Estimates, from a fitted model

Each compound, then its ML-estimated E_g [eV]
CsNb₂Sb, 0.91
Sc₂Cd₀.₉Hg₀.₁Se₄, 1.47
Li₃Mg₂P₅O₁₆ (P2/c, no. 13), 8.33
Nd₂Ru₁.₉Ir₀.₁O₇, 0.35
ZnIn₂S₁.₂Se₂.₈ (I4̄, no. 82), 2.14
Rb₂ZnF₂Br₂, 4.96
In2SeS2, 1.98
BiS0.78Se0.22I, 1.43
KNb₀.₈Ta₀.₂O₃, 3.24
Cs₂Zn₂Se₃, 3.17
S₀.₉₅O₀.₀₅, 2.65
ZrSe1.99O0.01, 1.13
Sb₀.₂Bi₀.₈SeI, 1.35
CuCd₁.₇Sr₀.₃GaSe₄, 1.56
Li₂Bi₂B₆O₁₃, 3.92
SrCuIF (P4/nmm, no. 129), 3.57